At the ML-DFT-r2SCAN level, MgSc3Ti3ZnPd24 [P-1] shows a ħω_p of 3.1 eV.

According to ML-DFT-r2SCAN, the TiMnGa3(170) surface [Cmcm] has a work function φ of 4.4 eV.